## NiSi₃Y₃ (C2/m, #12)
ML-r2SCAN results
magnetisation: 0.052 T